Throughout this document, values are a machine-learned model's estimates of what the named functional would produce, not calculations or measurements. Some random noise has been added.

The estimated hybrid DFT (HSE06) prediction for the binding energy of the complex for neutral defects (positive means attraction) of interstitial Cl next to interstitial Hf in zinc-blende AlAs (F-43m) is 1.9 eV.
We consider the Ta(Ga)–Se(P) pair in zinc-blende gallium(III) phosphide (F-43m), for which the estimated hybrid DFT (HSE06) pair binding energy (energy released on pairing) for neutral pair from neutral constituents is 0.37 eV.
The binding energy (positive if they attract) (between neutral defects) for the niobium-sulfur pair (Nbᵢ–Sᵢ) in rhombohedral perovskite lanthanum aluminate, according to estimated hybrid DFT (HSE06), is 5.2 eV.
Result for Si on O's site next to interstitial Al in ceria (CeO2) (Fm-3m), estimated hybrid DFT (HSE06) level, E_bind (positive means attraction) for neutral pair from neutral constituents: 0.92 eV.
Note that the estimated hybrid DFT (HSE06) binding energy (positive if they attract) (between neutral defects) for the complex formed by a calcium atom occupying a silicon lattice site and a selenium atom occupying an oxygen lattice site (Ca(Si)–Se(O)) in sinoite (Si2N2O) is 2.09 eV.
In the estimated hybrid DFT (HSE06) description of interstitial vanadium next to interstitial Zn in alpha-quartz GeO2 (P3121), the binding energy (positive if they attract) (between neutral defects) is 1.42 eV.
Density functional theory with estimated hybrid DFT (HSE06) puts the binding energy (neutral defects, positive if bound) for a pair made of a hafnium interstitial and a hydrogen interstitial (Hf_i–H_i) in cubic BAs (F-43m) at about 1.9 eV.
Density functional theory with estimated hybrid DFT (HSE06) puts the binding energy E$_{b}$ (energy released on pairing) for neutral pair from neutral constituents for a Zr vacancy neighboring Na in an interstitial position ($\mathrm{V_{Zr}}$–$\mathrm{Na_{i}}$) in monoclinic ZrO$_{2}$ at about 6.85 eV.
As for a titanium interstitial next to lanthanum replacing calcium (Ti_i–La_Ca) in cubic CaF2, the pair binding energy (positive means attraction) for neutral pair from neutral constituents with estimated hybrid DFT (HSE06) comes out at about -0.3 eV.
For a system consisting of B on Zn's site next to In on Zn's site in zinc-blende ZnS, the estimated hybrid DFT (HSE06) binding energy (positive if they attract) (between neutral defects) is about 0.7 eV.
For the bismuth-phosphorus pair (Bi_Sc–P_O) in C-type scandium oxide, the estimated hybrid DFT (HSE06) complex binding energy (neutral defects, positive = bound) is about 3.4 eV.
The estimated hybrid DFT (HSE06) number for the binding energy of the complex for neutral defects (positive = bound) of In_Ga-Br_N in gallium nitride is 0.7 eV.
Note that the estimated hybrid DFT (HSE06) binding energy of the complex (neutral defects, > 0 is attractive) for interstitial Au next to interstitial O in zinc-blende GaSb (F-43m) is about 0.9 eV.
Density functional theory with estimated hybrid DFT (HSE06) puts the Eb (neutral defects, energy released on pairing) for the vacancy–ruthenium complex (VO–RuTi) in anatase titanium(IV) oxide at about 2.7 eV.
Based on estimated hybrid DFT (HSE06), the complex binding energy (energy released on pairing) for neutral defects for a Nᵢ-Niᵢ pair in zircon-type ZrSiO₄ is estimated at 5.34 eV.
We consider a W interstitial next to a P dopant on an O site in hafnium oxide (Pca2_1, orthorhombic), for which the estimated hybrid DFT (HSE06) E_bind (neutral defects, > 0 is attractive) is about 4.0 eV.
Estimated hybrid DFT (HSE06) puts the binding energy for neutral pair from neutral constituents (energy cost of separating the pair) for As on the In site next to Ta on the In site in bixbyite In2O3 at 0.5 eV.
If estimated hybrid DFT (HSE06) is used for the P(B)-Sb(N) associate in boron nitride (F-43m, No. 216), the resulting association energy (positive means attraction) for neutral pair from neutral constituents is -0.80 eV.
